## melt-quenched amorphous yttrium silicon aluminum titanium oxynitride (Y<sub>0.37</sub>Si<sub>0.37</sub>Al<sub>0.2</sub>Ti<sub>0.06</sub>O<sub>0.93</sub>N<sub>0.523</sub>)
ML-DFT (r2SCAN) results
remark: a learned potential made the glass
ΔE<sub>f</sub>: -2.60 eV per atom